Estimates, from a fitted model

Columns: ML-estimated energy gap [eV]; ML-estimated atomic volume [Å³]; ML-estimated microhardness [GPa]; ML-estimated zero-frequency dielectric constant
Tl₂SnSe₂.₁₉S₀.₈₁ = 1.27 29.0 0.58 29.2
TlLiS₂ = 2.16 23.2 1.39 11.3
Cu0.5Sn0.7Hf0.3Pb1.75S4 = 1.14 23.6 1.56 49.0
Ca₀.₉₅Sr₀.₀₅B₆ = 1.32 10.25 26.4 12.1
CsB3P2Se6S4 = 2.75 25.2 1.94 7.0
PSI = 2.31 29.2 0.81 11.4
tetragonal As₄Mg₂SiSn (I4̄) = 1.55 25.1 4.75 11.8
SrGa₂GeSe₆ = 2.31 25.8 4.19 13.2
Ga₀.₉₄Sb₁.₀₆Se₀.₃ = 0.68 27.9 3.51 17.5
YbCo₄B₃O₁₀ = 2.81 10.01 10.1 10.4
AgCu₃TiS₄ = 1.65 18.54 3.03 9.0
Rh₂Se₃ = 0.53 17.83 5.2 24.7
Cs2Ce(AsO4)2 = 2.86 18.91 3.70 8.9
K2Li0.15Na2.85InO4 = 3.41 16.31 2.19 9.6
P-31c YbCrTeSe6 = 0.60 24.5 1.88 19.7
BaLaCuS₃ = 2.38 24.5 2.59 14.2
AlSb₀.₁₉As₀.₈₁ = 1.78 23.8 5.3 10.7
CsAuSe₂O₈ = 2.46 16.57 2.75 6.5
Ga₃P₁.₉₅Sb₀.₀₅As = 2.02 21.2 8.0 11.8
Na0.5GeZn0.2625Pb1.4875S4 = 2.14 24.4 1.51 28.3
Cu₁.₃₃Ag₀.₆₇ZnSnSe₄ = 0.99 23.9 2.15 12.1
Lu₀.₉₉Ce₀.₀₁PO₄ = 8.74 11.54 8.3 8.2
Gd₂MgO₄ = 5.67 13.02 7.7 20.0
Mg₂Ga₁.₈₅In₀.₁₅S₂Se₃ = 2.67 22.6 2.52 9.9